# Neural-network predictions for materials that may not exist (not calculations)

With ML-DFT-r2SCAN, we obtain for Zn3ScAlO6 (zinc scandium aluminum oxide) (R3m) a F_vib(600 K) of -37 meV atom⁻¹.